| Compound | Symmetry | Functional | Estimated derivative of the smallest direct gap with respect to ln V [eV] |
|---|---|---|---|
| PdMnWO$_{4}$ | Imma, no. 74 | ML-r²SCAN+U | 1.01 |
| SnTi$_{2}$Ce$_{2}$CaTeO$_{14}$ | P$\bar{1}$, no. 2 | ML-r²SCAN | -3.62 |
| C$_{16}$H$_{18}$N$_{2}$ | P$\bar{1}$, no. 2 | ML-r²SCAN+rVV10 | 1.33 |
| Zn$_{12}$H$_{34}$Cl$_{2}$N$_{4}$O$_{2}$As$_{2}$Pt | P$\bar{1}$, no. 2 | ML-r²SCAN+rVV10 | -0.45 |
| Cl6CuI2IrP2 | No. 11 | ML-r²SCAN | -0.03 |
| ordered Sr$_{0.5}$Ca$_{0.5}$Te | P$\bar{3}$m1, no. 164 | ML-r²SCAN+rVV10 | 1.48 |
| Mo$_{2}$Sr$_{3}$O$_{7}$ | C2/c, no. 15 | ML-r²SCAN+U | 1.40 |
| Se10H8Cl2N2OCd | C2 | ML-r²SCAN+rVV10 | 1.22 |
| GdK$_{3}$Br$_{3}$Cl$_{3}$ | R3, no. 146 | ML-r²SCAN+rVV10 | -1.10 |
| Ba$_{2}$SrO$_{6}$ | I4/mmm, no. 139 | ML-r²SCAN | -0.07 |
| C$_{4}$H$_{6}$CdO$_{6}$ | P2$_{1}$/c, no. 14 | ML-r²SCAN+rVV10 | 1.28 |
| MoAuO$_{4}$ | C2/c, no. 15 | ML-r²SCAN+U | 0.23 |
| HeCs2K4Sb4Au6 | R-3m | ML-r²SCAN | 1.45 |
| KTaGeW$_{2}$S$_{10}$ | P2$_{1}$, no. 4 | ML-r²SCAN+rVV10 | 0.79 |
| Ga$_{4}$MnRa$_{2}$Ge$_{3}$Te$_{12}$ | I422, no. 97 | ML-r²SCAN+rVV10 | 2.09 |
| Cs$_{3}$AsS$_{4}$ | Pnma, no. 62 | ML-r²SCAN+rVV10 | -1.01 |
| AcRbSe$_{2}$ | R$\bar{3}$m, no. 166 | ML-r²SCAN+rVV10 | 1.76 |
| FeLiSe$_{2}$ | I$\bar{4}$2d, no. 122 | ML-r²SCAN+rVV10 | 1.20 |
| NaBF$_{4}$ | Pnma, no. 62 | ML-r²SCAN | -5.24 |
| ordered Ge$_{0.6}$Sn$_{0.4}$O$_{2}$ | Cmm2, no. 35 | ML-r²SCAN | -10.44 |
| CoSr$_{2}$BaO$_{5}$ | I4/mcm, no. 140 | ML-r²SCAN+U | 1.25 |
| CuK$_{3}$O | Pm$\bar{3}$m, no. 221 | ML-r²SCAN+rVV10 | 0.23 |